Machine-learning estimates, not calculations

Crystal; Symmetry; Case; Method; Remark; Transition level above valence band (+1/0) [eV]
HfZrO4; Pc; B on Hf's site next to Sc on Hf's site, an ordered alloy; ML-predicted HSE06; shallow levels aren't counted; 0.7